# Machine-learning estimates for possibly hypothetical materials (not simulated directly)

ML-r2SCAN run on HfNiO₉Ti₂Zn₂ (Pmm2) finished: F_vib including zero-point energy at 50 K = 66.2 meV atom⁻¹
ML-r2SCAN run on Fe₂N₂Rh (I4/mmm) finished: F_vib including zero-point energy at 50 K = 58.6 meV atom⁻¹
ML-r2SCAN run on AgGeLiSe₃ (Cc) finished: F_vib including zero-point energy at 50 K = 28.4 meV atom⁻¹
ML-r2SCAN+rVV10 run on GeI₂Y₂ (P3̄m1) finished: F_vib including zero-point energy at 50 K = 20.6 meV atom⁻¹
ML-r2SCAN+U run on ZnMnO(AsO4) (C2/c) finished: F_vib including zero-point energy at 50 K = 70.7 meV atom⁻¹
ML-r2SCAN run on BaCa₂MgO₈Si₂ (P3̄m1) finished: F_vib including zero-point energy at 50 K = 76.0 meV atom⁻¹
ML-r2SCAN run on Mg₂O₈Si₃ (C2/m) finished: F_vib including zero-point energy at 50 K = 96.2 meV atom⁻¹
ML-r2SCAN+U run on IrLaLu₃O₁₂Rh₃ (Pnma) finished: F_vib including zero-point energy at 50 K = 63.7 meV atom⁻¹